We used a machine-learned model to estimate what the named method would give for every value below; these are not calculations or measurements. Some random noise has been added.

For Sn on Y's site next to interstitial Al in cubic Y2O3 (Ia-3), the complex binding energy (positive if bound) for neutral defects expected from surrogate DFT-HSE06 is 1.6 eV.
Surrogate DFT-HSE06 | an extra gold atom on the monolayer and one manganese atom adsorbed on the sheet in adjacent positions in the ML tungsten diselenide lattice | pair binding energy (energy of the isolated neutral defects minus that of the neutral pair) | about 2.4 eV
Within surrogate DFT-HSE06, the binding energy (neutral pair relative to its separate neutral parts, positive if bound) for a complex of a single niobium atom replacing W and carbon substituting for S at nearest-neighbour separation in ML tungsten disulfide comes to 0.9 eV.
Property: pair binding energy (neutral charge states, negative if unbound); system: the hydrogen adatom in the first coordination shell of a single scandium adatom in ML tungsten disulfide; surrogate DFT-HSE06 value: about 3.01 eV.
Using surrogate DFT-HSE06, we find that the pair binding energy for neutral pair from neutral constituents (energy released on pairing) for a pair made of a substitutional S impurity at the Se site and a substitutional B impurity at the Zn site in zinc blende SeZn (F-43m) is 0.2 eV.
Next is a single oxygen atom replacing S next to an added tantalum atom on top of the layer in ML tungsten disulfide (remark: all defects neutral), where surrogate DFT-HSE06 puts the defect-defect binding energy at 1.28 eV.
Result for a Sc–S defect pair (Sc$_{\mathrm{Be}}$–S$_{\mathrm{O}}$) in wurtzite BeO (#186), surrogate DFT-HSE06 level, E$_{bind}$ for neutral defects (energy cost of separating the pair): -0.43 eV.
The entry for the Sc interstitial complexed with a Sn monovacancy in α-SnO (P4/nmm) records the surrogate DFT-HSE06 pairing energy (neutral defects, positive = bound) as about 3.3 eV.
Within surrogate DFT-HSE06, the pair binding energy (isolated defects minus complex) for neutral defects for the S_i–Au_Ca center in fluorite calcium fluoride comes to 2.96 eV.
